Estimates, from a fitted model

For each compound: ML-estimated highest optical phonon frequency [cm⁻¹]; ML-estimated elastic modulus [gigapascals]
LiBr0.92Cl0.08 198 40.1
Sm4Si7O20 1097 125
Al4Fe2O9 820 276
HoSbO4 769 180
tetragonal NdAlZnS4 (I-4, #82) 453 77
Cs2V2CdBr2O6 951 33.1
NdGa3B4S12 890 60
La2Fe2Br 240 59
AgLi3SnO4 697 100
Na4Ni3BrF15 605 54
GdSH 853 142
CdH5S2C5N2 3165 17.0
C13Rb3F2N2Te2 2366 21.2
Li0.1Ni0.9O 517 219
Pb0.4Sn0.36Sb0.04In0.2Te 53.3 56
Ba2PrCo0.03Cu2.97O6.92 571 155